# Neural-network predictions for materials that may not exist

ML-DFT (r2SCAN) run on LaBiO4(010) surface (C2/c) finished: predicted surface gap = 1.3 eV
ML-r²SCAN+rVV10 run on As2TeS2(001) surface (Pnma) finished: predicted surface gap = 0.7 eV